Values estimated by a neural network (not calculations).

Calculations on ordered Al0.4In0.2Ga0.4Sb in Pbam (at 300 K) with ML-r²SCAN+rVV10 yield a heat-capacity-weighted anharmonic linewidth (% of frequency) of 0.8. With ML-r²SCAN+rVV10, we obtain for aluminum fluoride in C2/m (at 300 K) a heat-capacity-weighted anharmonic linewidth (% of frequency) of 1.3. Calculations on CrSnF6 in P-1 (at 300 K) with ML-DFT-r2SCAN yield a heat-capacity-weighted anharmonic linewidth (% of frequency) of 3.9. With ML-DFT-r2SCAN, we obtain for CsAgF3 in I4/mcm (at 300 K) a heat-capacity-weighted anharmonic linewidth (% of frequency) of 5.4. With ML-DFT-r2SCAN, we obtain for ordered CuIn0.5Al0.5Se2 in I-42m (at 300 K) a heat-capacity-weighted anharmonic linewidth (% of frequency) of 2.6. Calculations on AlCr3HfSe8 in R3m (at 300 K) with ML-DFT-r2SCAN yield a heat-capacity-weighted anharmonic linewidth (% of frequency) of 0.8. Calculations on YGaWO6 in P-31c (at 300 K) with ML-DFT-r2SCAN yield a heat-capacity-weighted anharmonic linewidth (% of frequency) of 2.7. Calculations on NaScGeS4 in Pnma (at 300 K) with ML-DFT-r2SCAN yield a heat-capacity-weighted anharmonic linewidth (% of frequency) of 2.6. With ML-DFT-r2SCAN, we obtain for LiAg3Ru2O6 in C2/m (at 300 K) a heat-capacity-weighted anharmonic linewidth (% of frequency) of 2.1. Calculations on Ga2TeS4 in I4/m (at 300 K) with ML-DFT-r2SCAN yield a heat-capacity-weighted anharmonic linewidth (% of frequency) of 1.6. With ML-r²SCAN+rVV10, we obtain for B8H4CuN4NiS4 in I-4 (at 300 K) a heat-capacity-weighted anharmonic linewidth (% of frequency) of 1.8. Calculations on SmTiO3Br in C2/m (at 300 K) with ML-DFT-r2SCAN yield a heat-capacity-weighted anharmonic linewidth (% of frequency) of 3.4. Calculations on NaBa3TaO6 in R-3c (at 300 K) with ML-DFT-r2SCAN yield a heat-capacity-weighted anharmonic linewidth (% of frequency) of 2.8. Calculations on CoY3O6 in R3 (at 300 K) with ML-r²SCAN+U yield a heat-capacity-weighted anharmonic linewidth (% of frequency) of 1.7. Calculations on NaNiPS4 in I4/mcm (at 300 K) with ML-DFT-r2SCAN yield a heat-capacity-weighted anharmonic linewidth (% of frequency) of 6.0. With ML-r²SCAN+rVV10, we obtain for ordered Ba0.5Ca0.5Se0.5S0.5 in R3m (at 300 K) a heat-capacity-weighted anharmonic linewidth (% of frequency) of 1.6. Calculations on NiLu2S4 in Cm (at 300 K) with ML-DFT-r2SCAN yield a heat-capacity-weighted anharmonic linewidth (% of frequency) of 2.1. Calculations on Ba5U3Mn4Si3O26 in P-3m1 (at 300 K) with ML-r²SCAN+U yield a heat-capacity-weighted anharmonic linewidth (% of frequency) of 2.4. Calculations on CaZr4(AsO4)6 in R-3 (at 300 K) with ML-DFT-r2SCAN yield a heat-capacity-weighted anharmonic linewidth (% of frequency) of 5.7. With ML-r²SCAN+rVV10, we obtain for AuAlP2S6 in C2 (at 300 K) a heat-capacity-weighted anharmonic linewidth (% of frequency) of 4.0. With ML-DFT-r2SCAN, we obtain for wurtz-stannite Ag2CdSiS4 (at 300 K) a heat-capacity-weighted anharmonic linewidth (% of frequency) of 5.1. Calculations on Al2Te2S in C2/m (at 300 K) with ML-r²SCAN+rVV10 yield a heat-capacity-weighted anharmonic linewidth (% of frequency) of 1.5. With ML-r²SCAN+rVV10, we obtain for Ta7VAg24S32 in P3 (at 300 K) a heat-capacity-weighted anharmonic linewidth (% of frequency) of 5.9. With ML-r²SCAN+rVV10, we obtain for RbAgHfS3 in P21/m (at 300 K) a heat-capacity-weighted anharmonic linewidth (% of frequency) of 4.6. Calculations on Cs2Rb5Au3O2 in I4/mmm (at 300 K) with ML-DFT-r2SCAN yield a heat-capacity-weighted anharmonic linewidth (% of frequency) of 7.9. With ML-DFT-r2SCAN, we obtain for ZnInNO in R3 (at 300 K) a heat-capacity-weighted anharmonic linewidth (% of frequency) of 1.3. Calculations on MgCr2Se4 in Pmmn (at 300 K) with ML-DFT-r2SCAN yield a heat-capacity-weighted anharmonic linewidth (% of frequency) of 0.7. Calculations on SrNd2CuO5 in P4/mbm (at 300 K) with ML-DFT-r2SCAN yield a heat-capacity-weighted anharmonic linewidth (% of frequency) of 3.6. With ML-DFT-r2SCAN, we obtain for CeSi2O6 in C2/m (at 300 K) a heat-capacity-weighted anharmonic linewidth (% of frequency) of 1.7. Calculations on BaZnSi2O6 in I41/acd (at 300 K) with ML-DFT-r2SCAN yield a heat-capacity-weighted anharmonic linewidth (% of frequency) of 4.4. With ML-r²SCAN+U, we obtain for MoGeO3 in C2/c (at 300 K) a heat-capacity-weighted anharmonic linewidth (% of frequency) of 1.4. Calculations on AsSI in P21/c (at 300 K) with ML-r²SCAN+rVV10 yield a heat-capacity-weighted anharmonic linewidth (% of frequency) of 1.9.